Machine-learning estimates, not calculations

Formula	Symmetry	Case	Functional	Remark	Result
cubic Sc2O3	-	Ge on Sc's site next to interstitial Fe	estimated HSE06	shallow levels aren't counted	location of ε(+4/+3) above the valence band edge 1.18 eV
HfSiO4	I41/amd	Mo on Si's site next to interstitial Cl	ML-HSE06	-	binding energy of the +2 complex 0.39 eV
Ge	Fd-3m	Ta interstitial in charge state +2, diamond-cubic	ML-predicted HSE06	-	long-range migration barrier 1.61 eV
diamond	-	complex of a Mg atom occupying a C site and an extra, interstitial O atom	estimated HSE06	-	binding energy (positive if they attract) (between neutral defects) 4 eV
monoclinic ZrO2	-	first-neighbour pair formed by the Se-on-O substitution and the O interstitial	ML-estimated HSE06	-	binding energy in the neutral charge state 1.05 eV
fluorite CaF2	-	Hf on Ca's site next to Mg on Ca's site	ML-HSE06	-	binding energy, neutral complex from neutral partners 0.31 eV
hexagonal La2O3	-	La monovacancy in the first coordination shell of C on the La sublattice	surrogate HSE06	-	binding energy of the pair in charge state -6 -0.6 eV
SiC	F-43m	vacancy-mediated manganese diffusion, 3C, on C's site, paired with a vacancy of C, charge 0	estimated r2SCAN	-	kinetic barrier to long-range diffusion 5.13 eV
cubic BN	-	one Ti atom in place of a host B atom as a nearest neighbour of interstitial Cu	surrogate HSE06	-	binding energy for Ti_B(0) + Cu_i(-1) → Ti_B–Cu_i(-1) 1.94 eV
rhombohedral perovskite LaAlO3	-	one Cr atom in an interstitial position directly beside an empty O lattice site	surrogate HSE06	shallow levels aren't counted	E_C − ε(+3/+2) 2.39 eV
wurtzite GaN	P63mc	O on N's site next to interstitial Ga	ML-predicted HSE06	-	binding energy (positive if they attract) (between neutral defects) 0.82 eV
rock-salt TaC	-	Ta-site K with an adjacent Ta vacancy	estimated r2SCAN	-	migration barrier 4.48 eV